Machine-learning estimates, not calculations

| Formula | Functional | Remark | Work of separation W_sep [J/m²] |
|---|---|---|---|
| cubic TbMg(100)/tetragonal Nb5Se4(110) junction | ML-predicted r2SCAN+rVV10 | - | 2.14 |
| cubic ScRh3(111)/cubic YPt2(111) junction | ML-predicted r2SCAN+rVV10 | - | 3.93 |
| tetragonal Pd4S(110)/cubic YbHg(100) junction | ML-predicted r2SCAN+rVV10 | - | 3.71 |
| cubic LaRu2(111)/cubic MgSe(100) junction | ML-predicted r2SCAN+rVV10 | this method failed a lab check: work of separation | 1.25 |